At the ML-r2SCAN+rVV10 level, CoAl (110) deposited on K-terminated KMgF$_3$ (001) (remark: this method failed a lab check) shows an interface separation energy of 0.27 J/m2.

At the ML-r2SCAN+rVV10 level, Na (110) deposited on B-terminated AlB$_2$ (0001) (remark: this method failed a lab check) shows an interface separation energy of 1.87 J/m2.